These calculated values have been blurred a little, so none is exact.

If you need the work of separation without relaxation for the iridium(111)/ML molybdenum disulfide junction, approximate r²SCAN+rVV10 gives about 1.58 J m-2.
As for the yttrium(10-10)/ML MoSi2N4 junction, the work of separation without relaxation with approximate r²SCAN+rVV10 comes out at about 0.66 J m-2.
As for crystalline Al3W on top of hafnium oxide (remark: a learned potential made the glass), the ideal work of separation with unrelaxed surfaces with approximate r²SCAN comes out at 1.81 J m-2.
With the approximate r²SCAN functional, the ideal work of separation with unrelaxed surfaces for crystalline TiWN2 on amorphous HfSiO4 (remark: a learned potential made the glass) works out to 0.8 J m-2.
According to approximate r²SCAN, the ideal work of separation with unrelaxed surfaces for crystalline AlTa on top of zirconia, interfacial oxygen 2 nm⁻² (remark: a learned potential made the glass) equals about 3.68 J m-2.
We report the approximate r²SCAN+rVV10 work of separation without relaxation for the iron(110)/ML bismuth oxyiodide junction as about 0.83 J m-2.
